# Properties predicted by machine learning for known or invented materials (not simulated directly)

According to ML-r2SCAN+U, VCO4 in P21 has a valence-band density-of-states effective mass of 6.7 m0.